Estimates, from a fitted model

For each compound: ML-estimated melting point T_m [K]; ML-estimated compression modulus [GPa]
I2O7 is 465 28.2
NaCPO is 718 20.0
Fe4InNiS8 is 1258 77
Rb2SiAs2S6 is 775 16.6
AgTeBrO5 is 715 44.7
NiZn4Se4S (Imm2, no. 44) is 1368 62
ZrNa8O6 is 1468 61
In2SrGeO6 is 1888 111
HfK2Cl6 is 1015 15.6
Ga4Sm is 1027 73
Mo2Ni2Mg2Sm9 is 954 47.4
Sr4Ge3S9Cl2 is 1231 37.5
ordered Ba0.2Sr0.8O is 2412 88
Pd11V9 is 1568 189
LiTi3 is 1320 78